Surrogate-model predictions

When copper dialuminide (101) covered by Bi$_{4}$Se$_{3}$(0001) is calculated with ML-r²SCAN+rVV10, the work of separation is 0.74 J/m². We ran ML-r²SCAN+rVV10 on P63/mmc Lu(0001) on I4/mmm MoSi2(101) and found that its work of separation is 3.83 J/m². We ran ML-r²SCAN+rVV10 on ScPdSb(100) covered by tetraindium tritelluride (010) and found that its work of separation is 0.74 J/m². When copper(111) covered by PtIn$_{2}$(110) is calculated with ML-r²SCAN+rVV10, the work of separation is 2.47 J/m². When cobalt(II) fluoride (101) covered by palladium silicide (11-21) is calculated with ML-r²SCAN+rVV10 (remark: this method failed a lab check: work of separation), the work of separation is 0.92 J/m². When Fd-3m YRh2(100) on Pnma ZrGe(010) is calculated with ML-r²SCAN+rVV10, the work of separation is 3.08 J/m². When nickel monosilicide (111) covered by TmIn$_{3}$(110) is calculated with ML-r²SCAN+rVV10, the work of separation is 2.71 J/m². When ZrCoBi(110) covered by magnesium sulfide (100) is calculated with ML-r²SCAN+rVV10, the work of separation is 0.89 J/m². When SrMg$_{2}$As$_{2}$(0001) covered by Zr$_{5}$Si$_{3}$(0001) is calculated with ML-r²SCAN+rVV10 (remark: this method failed a lab check: work of separation), the work of separation is 2.31 J/m². We ran ML-r²SCAN+rVV10 on silicon(100) covered by lanthanum rhodate (001) and found that its work of separation is 3.02 J/m². When P6/mmm ZrB2(10-11) on P6/mmm YCu5(11-21) is calculated with ML-r²SCAN+rVV10, the work of separation is 3.24 J/m². When I4/mcm Mo2B(101) on Fm-3m Ag(111) is calculated with ML-r²SCAN+rVV10, the work of separation is 2.69 J/m².